Surrogate-model predictions

## ZrN(100) deposited on Ar(100)
surrogate r²SCAN+rVV10 results
remark: this method failed a lab check: work of separation
work of separation: 0.19 J/m²

## NiGe(001) deposited on YbIn(100)
surrogate r²SCAN+rVV10 results
work of separation: 2.32 J/m²

## Ni(111) deposited on CdCl$_2$(0001)
surrogate r²SCAN+rVV10 results
remark: this method failed a lab check: work of separation
work of separation: 0.38 J/m²

## K(100) deposited on CaAg(001)
surrogate r²SCAN+rVV10 results
work of separation: 0.59 J/m²

## ZnCr$_2$O$_4$(100) deposited on BaSnO$_3$(100)
surrogate r²SCAN+rVV10 results
work of separation: 2 J/m²

## TaB$_2$(10$\bar{1}$2) deposited on ZrW$_2$(110)
surrogate r²SCAN+rVV10 results
work of separation: 4.55 J/m²

## YB$_6$(111) deposited on tetragonal MoO$_2$(101)
surrogate r²SCAN+rVV10 results
work of separation: 2.58 J/m²

## Rb$_2$S(111) deposited on Ge$_4$As$_2$Te$_7$(0001)
surrogate r²SCAN+rVV10 results
work of separation: 0.21 J/m²

## Im-3m Cr(110) on Pnma LaYO3(100)
surrogate r²SCAN+rVV10 results
remark: this method failed a lab check: work of separation
work of separation: 1.99 J/m²

## TmIn$_3$(111) deposited on Ta$_3$AlC$_2$(0001)
surrogate r²SCAN+rVV10 results
work of separation: 3.53 J/m²

## WSi$_2$(101) (molybdenum disilicide type)/Ba(110) interface
surrogate r²SCAN+rVV10 results
remark: this method has passed no lab check, and failed one on pairs that react
work of separation: 2.11 J/m²

## BaTe$_3$(101) deposited on RbPrSe$_2$(0001)
surrogate r²SCAN+rVV10 results
work of separation: 0.51 J/m²

## NiAl(110) deposited on InGaAs$_2$(100) [zincblende (110)]
surrogate r²SCAN+rVV10 results
remark: this method failed a lab check: work of separation
work of separation: 1.59 J/m²

## Pm-3m Ni3Si(110) on P-62m TaN(10-10)
surrogate r²SCAN+rVV10 results
work of separation: 4.32 J/m²

## Au(100) deposited on Hf$_3$Te$_2$(001)
surrogate r²SCAN+rVV10 results
work of separation: 0.87 J/m²

## Fddd Sc2Te3(001) on I4/mmm Rb2HgO2(001)
surrogate r²SCAN+rVV10 results
work of separation: 0.29 J/m²

## Sr(10$\bar{1}$0) deposited on TaB$_2$(10$\bar{1}$1)
surrogate r²SCAN+rVV10 results
work of separation: 1.8 J/m²

## HoHg(100) deposited on CoPt(001)
surrogate r²SCAN+rVV10 results
work of separation: 4.25 J/m²

## Sr$_2$NI(10$\bar{1}$4) deposited on NaBr(110)
surrogate r²SCAN+rVV10 results
work of separation: 0.47 J/m²

## P-3m1 Co2AlSi2(0001) on P63/mcm Sc5Si3(0001)
surrogate r²SCAN+rVV10 results
work of separation: 2.99 J/m²

## I4/mcm Co2B(101) on I4/mmm In(001)
surrogate r²SCAN+rVV10 results
work of separation: 2.52 J/m²

## R-3m RbLuS2(0001) on R-3m Tl2O(0001)
surrogate r²SCAN+rVV10 results
work of separation: 0.25 J/m²

## Ta$_2$Se$_3$(10$\bar{1}$) deposited on CaO$_2$(001)
surrogate r²SCAN+rVV10 results
remark: this method failed a lab check: work of separation
work of separation: 0.4 J/m²

## Mo$_2$B(001) deposited on Ag(100)
surrogate r²SCAN+rVV10 results
work of separation: 3.15 J/m²

## Nb$_2$Se$_3$(10$\bar{1}$) deposited on VNi$_3$(001)
surrogate r²SCAN+rVV10 results
work of separation: 2.12 J/m²

## Nb$_5$Te$_4$(110) deposited on rhombohedral LaAlO$_3$(11$\bar{2}$0)
surrogate r²SCAN+rVV10 results
remark: this method failed a lab check: work of separation
work of separation: 0.79 J/m²

## Pt(110) deposited on RhSi(110)
surrogate r²SCAN+rVV10 results
work of separation: 4.33 J/m²

## PrPt$_2$(111) deposited on ZrW$_2$(111)
surrogate r²SCAN+rVV10 results
work of separation: 4.89 J/m²

## P42/mnm TaO2(100) on Fd-3m NdPt2(110)
surrogate r²SCAN+rVV10 results
work of separation: 1.87 J/m²

## Yb(110) deposited on YH$_2$(111)
surrogate r²SCAN+rVV10 results
work of separation: 1.12 J/m²

## ZrC(100) deposited on NaF(100)
surrogate r²SCAN+rVV10 results
remark: this method failed a lab check: work of separation
work of separation: 1.32 J/m²

## MgH$_2$(100) deposited on RbN$_3$(112)
surrogate r²SCAN+rVV10 results
work of separation: 0.4 J/m²